Fe6GaMnOsTi3 (space group Fmmm, No. 69) / ML-r²SCAN / formation energy from the elements -0.16 eV/atom